{"formula": "tetragonal CaAu₂P₂(0 0 1) surface", "sg": "I4/mmm", "xc": "ML-r²SCAN", "work function Φ [eV]": 4.49}
{"formula": "tetragonal LaCu₆Ge₂(0 0 1) surface", "sg": "P4/mmm", "xc": "ML-r²SCAN", "work function Φ [eV]": 2.40}
{"formula": "AgCdZrTe3", "sg": "C2/m", "case": "(001) surface", "xc": "ML-r²SCAN", "work function Φ [eV]": 4.24}
{"formula": "ScTa6Ge", "sg": "F4132", "case": "(100) surface", "xc": "ML-r2SCAN+rVV10", "work function Φ [eV]": 3.84}
{"formula": "monoclinic Pt₂O₃(3 1 2̄) surface", "sg": "Cm", "xc": "ML-r²SCAN", "work function Φ [eV]": 6.21}
{"formula": "MnIr", "sg": "Pm-3m", "case": "(210) surface", "xc": "ML-r²SCAN", "work function Φ [eV]": 4.45}
{"formula": "MnCeSb2", "sg": "Pbcm", "case": "(010) surface", "xc": "ML-r2SCAN+rVV10", "work function Φ [eV]": 4.26}
{"formula": "orthorhombic Mn₂ZnFe₄Pd(0 0 1) surface", "sg": "Pmma", "xc": "ML-r²SCAN", "work function Φ [eV]": 4.37}
{"formula": "cubic Ni₅Be₄Si₄(1 0 0) surface", "sg": "P4̄3m", "xc": "ML-r²SCAN", "work function Φ [eV]": 4.61}
{"formula": "CsAg3Mg2", "sg": "Pnma", "case": "(001) surface", "xc": "ML-r²SCAN", "work function Φ [eV]": 2.29}
{"formula": "cubic WCr₄Ir(1 1 1) surface", "sg": "F4̄3m", "xc": "ML-r²SCAN", "work function Φ [eV]": 4.43}
{"formula": "SrNi4P2", "sg": "R-3m", "case": "(0001) surface", "xc": "ML-GGA-PBEsol", "work function Φ [eV]": 2.47}
{"formula": "tetragonal ZrRh₂Al₅(1 1 4) surface", "sg": "I4/mmm", "xc": "ML-r²SCAN", "work function Φ [eV]": 4.47}
{"formula": "YSn3", "sg": "Pm-3m", "case": "(111) surface", "xc": "ML-r²SCAN", "work function Φ [eV]": 3.95}
{"formula": "tetragonal FeZn₆Bi(1 0 1) surface", "sg": "P4/mmm", "xc": "ML-r²SCAN", "work function Φ [eV]": 4.18}
{"formula": "orthorhombic BaRu₂In₅(1 1 2) surface", "sg": "Immm", "xc": "ML-r²SCAN", "work function Φ [eV]": 3.81}
{"formula": "monoclinic Si₅C₂(3 3 1) surface", "sg": "C2/c", "xc": "ML-r²SCAN", "work function Φ [eV]": 4.70}
{"formula": "tetragonal RaNi₂As₂(0 0 1) surface", "sg": "I4/mmm", "xc": "ML-r²SCAN", "work function Φ [eV]": 1.36}
{"formula": "rhombohedral Ba₁₀GaGe₇(0001) surface", "sg": "R3̄m", "xc": "ML-r²SCAN", "work function Φ [eV]": 2.11}
{"formula": "hexagonal CaMgGa(112̄4) surface", "sg": "P6₃/mmc", "xc": "ML-r²SCAN", "work function Φ [eV]": 3.29}
{"formula": "tetragonal ZrTl₃(0 0 1) surface", "sg": "I4/mmm", "xc": "ML-r2SCAN+rVV10", "work function Φ [eV]": 3.91}
{"formula": "La2PtAl6Si4", "sg": "R-3m", "case": "(10-14) surface", "xc": "ML-r²SCAN", "work function Φ [eV]": 3.93}
{"formula": "L10 VRh(2 0 1) surface", "xc": "ML-r²SCAN", "work function Φ [eV]": 4.30}
{"formula": "tetragonal Co₃W(0 0 1) surface", "sg": "P4/mmm", "xc": "ML-r²SCAN", "work function Φ [eV]": 4.36}